Learned estimates of DFT results for known or invented materials (not first-principles results):

crystal  theory  remark  work of separation [J/m²]
cubic KBr(110) deposited on bcc W(100), coincidence cell 4  ML-r2SCAN+rVV10  this method failed a lab check  0.75
cubic LaCd(110) deposited on monoclinic Sr2B2O5(001)  ML-r2SCAN+rVV10  this method failed a lab check  0.96
fcc Rh(100) deposited on rock-salt KI(110)  ML-r2SCAN+rVV10  this method failed a lab check  0.86
hexagonal Ru(0001) deposited on tetragonal La2O2Te(101)  ML-r2SCAN+rVV10  this method failed a lab check  1.13
fcc Al(111) deposited on chalcopyrite AgInTe2(110)  ML-r2SCAN+rVV10  this method failed a lab check  0.69
cubic YB6(111) deposited on zinc-blende ZnTe(110)  ML-r2SCAN+rVV10  this method failed a lab check  0.48
Pm-3m SmRh(100) on Pbcn BiVO4(001)  ML-r2SCAN+rVV10  this method failed a lab check  2.48
Pnma LaAsTe(100) on P63/mmc Ti3Al(0001)  ML-r2SCAN+rVV10  this method failed a lab check  1.75
orthorhombic CoGe2(110) deposited on pyroxene-type BiGaO3(100), coincidence cell 2  ML-r2SCAN+rVV10  this method failed a lab check  1.40
Pm-3m ScF3(110) on F-43m Li2AgSb(110)  ML-r2SCAN+rVV10  this method failed a lab check  1.07
Fm-3m LiH(100) on Fd-3m Si(111)  ML-r2SCAN+rVV10  this method failed a lab check  1.19
P4/mmm Sr2Nb5O9(001) on Pm-3m BaSnO3(100), fit 2  ML-r2SCAN+rVV10  this method failed a lab check  2.81
P63/mmc NbSe2(0001) on P-4m2 AlGaAs2(100) [zincblende (110)]  ML-r2SCAN+rVV10  this method failed a lab check  0.33
rhombohedral Ba3W2O9(11-20) deposited on trigonal SrMg2Bi2(0001)  ML-r2SCAN+rVV10  this method failed a lab check  0.72
trigonal Tm2O2S(01-11) deposited on rhombohedral RbYS2(10-11)  ML-r2SCAN+rVV10  this method failed a lab check  0.49
monoclinic TiS3(10-1) deposited on cubic RbCaF3(110)  ML-r2SCAN+rVV10  this method failed a lab check  0.43